Predictions of a model fitted to DFT for known or invented materials (not calculations).

Calculations on interstitial Al diffusion in BaZr<sub>2</sub>Al<sub>9</sub> intermetallic [P6/mmm] (path: the easiest) with ML-r2SCAN on a learned potential's paths yield a migration barrier of 0.6 eV. Calculations on Ag migration by the vacancy mechanism in Ag2PdPtS4 [Pbam] (charge: 1, path: the easiest) with ML-r2SCAN on a learned potential's paths yield a migration barrier of 0.5 eV. With ML-HSE06 on a learned potential's paths, we obtain for V<sub>Ba</sub> migration in Ba<sub>4</sub>GeTi<sub>3</sub>O<sub>12</sub> [P-1] (ion charge: 2, path: the easiest) a migration barrier of 2.8 eV. With ML-HSE06 on a learned potential's paths, we obtain for V<sub>Sr</sub> migration in Sr<sub>2</sub>GeO<sub>4</sub> (strontium orthogermanate) [Pnma] (ion charge: 2, path: the easiest) a migration barrier of 1.0 eV. Calculations on V<sub>Pd</sub> migration in CaPd<sub>4</sub>Ga<sub>2</sub> intermetallic [P4<sub>2</sub>/mnm] (path: the easiest) with ML-r2SCAN on a learned potential's paths yield a migration barrier of 0.9 eV. With ML-r2SCAN+rVV10 on a learned potential's paths, we obtain for interstitial F diffusion in SrAu<sub>2</sub>F<sub>12</sub> (strontium hexafluoroaurate) [P-4m2] (ion charge: -1, path: the easiest) a migration barrier of 0.6 eV. With ML-HSE06 on a learned potential's paths, we obtain for V<sub>Hg</sub> migration in Ag<sub>2</sub>HgGeTeS<sub>3</sub> [P1] (ion charge: 1, path: the easiest) a migration barrier of 0.7 eV. With ML-r2SCAN on a learned potential's paths, we obtain for Mg migration by the interstitial mechanism in Mg2Bi2Pt2O9 [P-6] (charge: 2, path: the easiest) a migration barrier of 1.1 eV. With ML-r2SCAN+U on a learned potential's paths, we obtain for V<sub>O</sub> migration in W<sub>2</sub>Sb<sub>2</sub>O<sub>11</sub> [R32] (ion charge: -2, path: the easiest) a migration barrier of 1.0 eV. Calculations on Hf migration by the interstitial mechanism in Hf2PdPt5 [P42/nnm] (path: the easiest) with ML-r2SCAN on a learned potential's paths yield a migration barrier of 2.1 eV. Calculations on interstitial Sr diffusion in Ba<sub>2</sub>Sr intermetallic [Immm] (path: the easiest) with ML-r2SCAN on a learned potential's paths yield a migration barrier of 0.2 eV. Calculations on interstitial Te diffusion in InTe (indium monotelluride) [Pnnm] (path: the easiest) with ML-r2SCAN on a learned potential's paths yield a migration barrier of 0.5 eV. With ML-r2SCAN on a learned potential's paths, we obtain for V<sub>Si</sub> migration in HfTiSi<sub>2</sub>In [Amm2] (path: the easiest) a migration barrier of 0.7 eV. Calculations on interstitial La diffusion in LaAlCoTeO<sub>5</sub> [P2<sub>1</sub>] (ion charge: 2, path: the easiest) with ML-HSE06 on a learned potential's paths yield a migration barrier of 1.3 eV. With ML-r2SCAN on a learned potential's paths, we obtain for interstitial Pd diffusion in Y<sub>3</sub>PdGa<sub>3</sub>Si<sub>2</sub> (yttrium palladium gallium silicide) [P-62m] (path: the easiest) a migration barrier of 0.7 eV. Calculations on V migration by the vacancy mechanism in V3Fe4Zn [R-3m] (path: the easiest) with ML-r2SCAN on a learned potential's paths yield a migration barrier of 1.1 eV. Calculations on V<sub>Gd</sub> migration in GdTmO<sub>3</sub> (gadolinium thulium oxide) [Pnma] (ion charge: 3, path: the easiest) with ML-HSE06 on a learned potential's paths yield a migration barrier of 3.3 eV. With ML-r2SCAN on a learned potential's paths, we obtain for V<sub>Rh</sub> migration in Rh<sub>2</sub>B (rhodium boride) [I4/mcm] (path: the easiest) a migration barrier of 1.7 eV. Calculations on interstitial Se diffusion in CdZnSe<sub>2</sub> (cadmium zinc selenide) [P-4m2] (path: the easiest) with ML-r2SCAN+rVV10 on a learned potential's paths yield a migration barrier of 0.3 eV. With ML-r2SCAN on a learned potential's paths, we obtain for V<sub>O</sub> migration in Cr<sub>2</sub>(TeO<sub>3</sub>)<sub>3</sub> [P6<sub>3</sub>/m] (ion charge: 2, path: the easiest) a migration barrier of 0.8 eV. With ML-r2SCAN on a learned potential's paths, we obtain for V<sub>Zn</sub> migration in Ba<sub>2</sub>ZnS<sub>3</sub> (barium zinc sulfide) [C2/c] (ion charge: 2, path: the easiest) a migration barrier of 2.2 eV. With ML-HSE06 on a learned potential's paths, we obtain for F migration by the vacancy mechanism in Ca2InGaF8 [P2/m] (charge: -1, path: the easiest) a migration barrier of 0.3 eV. With ML-r2SCAN on a learned potential's paths, we obtain for V<sub>Zn</sub> migration in Fe<sub>3</sub>ZnC (iron zinc carbide) [Cmcm] (path: the easiest) a migration barrier of 0.8 eV. Calculations on interstitial Sn diffusion in La<sub>2</sub>SnO<sub>2</sub>S<sub>3</sub> [Pnma] (ion charge: 2, path: the easiest) with ML-r2SCAN on a learned potential's paths yield a migration barrier of 0.6 eV. With ML-r2SCAN on a learned potential's paths, we obtain for V<sub>W</sub> migration in W<sub>3</sub>Se<sub>2</sub>S<sub>12</sub> [P1] (ion charge: 1, path: the easiest) a migration barrier of 2.3 eV. With ML-r2SCAN on a learned potential's paths, we obtain for interstitial Zn diffusion in ZnGeO<sub>3</sub> (zinc metagermanate) [P2<sub>1</sub>] (ion charge: 2, path: the easiest) a migration barrier of 0.6 eV. Calculations on V<sub>Sr</sub> migration in Sr<sub>5</sub>P<sub>8</sub> (strontium phosphide) [C2/m] (ion charge: 2, path: the easiest) with ML-r2SCAN+rVV10 on a learned potential's paths yield a migration barrier of 1.5 eV. With ML-r2SCAN+rVV10 on a learned potential's paths, we obtain for V<sub>H</sub> migration in C<sub>6</sub>H<sub>4</sub>PbS<sub>2</sub> [P2<sub>1</sub>/c] (ion charge: 2, path: the easiest) a migration barrier of 0.7 eV. Calculations on O migration by the vacancy mechanism in Zr3GeO8 [P-1] (charge: -2, path: the easiest) with ML-r2SCAN on a learned potential's paths yield a migration barrier of 0.8 eV. Calculations on V<sub>Te</sub> migration in BeZnCdTe<sub>3</sub> (beryllium zinc cadmium telluride) [R3m] (ion charge: -2, path: the easiest) with ML-r2SCAN+rVV10 on a learned potential's paths yield a migration barrier of 1.3 eV. Calculations on V<sub>S</sub> migration in La<sub>7</sub>Lu<sub>3</sub>Te<sub>6</sub>S<sub>9</sub> [P1] (ion charge: -2, path: the easiest) with ML-HSE06 on a learned potential's paths yield a migration barrier of 1.6 eV. With ML-r2SCAN+rVV10 on a learned potential's paths, we obtain for S migration by the interstitial mechanism in Sn4TeS3 [Pm] (path: the easiest) a migration barrier of 0.5 eV.